rhombohedral Er2Te2Se (space group R-3m, rhombohedral)
functional: ML-r2SCAN+rVV10
electron effective mass: 0.4 m_e

tetragonal BeCdSn2P4 (space group I-42d, tetragonal)
functional: ML-HSE
electron effective mass: 0.22 m_e

monoclinic Cs3K3Co2Br10 (space group P21, monoclinic)
functional: ML-r2SCAN+U+rVV10
electron effective mass: 46 m_e

monoclinic CsCuO2F4 (space group C2/m, monoclinic)
functional: ML-r2SCAN+rVV10
electron effective mass: 9 m_e

Cd3ZnS4 (space group I-42m)
functional: ML-r2SCAN+rVV10
electron effective mass: 0.17 m_e

monoclinic Na7Ti6WSe12O5 (space group C2, monoclinic)
functional: ML-r2SCAN+U
electron effective mass: 4 m_e

trigonal La2Y2As2S3 (space group P-3m1, trigonal)
functional: ML-r2SCAN+rVV10
electron effective mass: 0.4 m_e

monoclinic PbTcGe2O7 (space group C2, monoclinic)
functional: ML-r²SCAN
electron effective mass: 6 m_e

cubic ZnCr2Se2S2 (space group F-43m, cubic)
functional: ML-r²SCAN
electron effective mass: 0.6 m_e

monoclinic N13H18BrClO3 (space group P21, monoclinic)
functional: ML-r2SCAN+rVV10
electron effective mass: 16 m_e

monoclinic Cs22Na5Ho2Cl27 (space group C2/m, monoclinic)
functional: ML-r2SCAN+rVV10
electron effective mass: 0.6 m_e

rhombohedral ZnAl4P4Te (space group R3m, rhombohedral)
functional: ML-HSE06 with spin-orbit coupling where it matters, over all directions
electron effective mass: 0.4 m_e